Surrogate-model predictions

When RbLiCrO₄ (No. 11) is calculated with ML-r²SCAN, the ΔHf is -2.14 eV/atom.
We ran ML-r²SCAN on NaZnAlH₆ (No. 146) and found that its ΔHf is -0.11 eV/atom.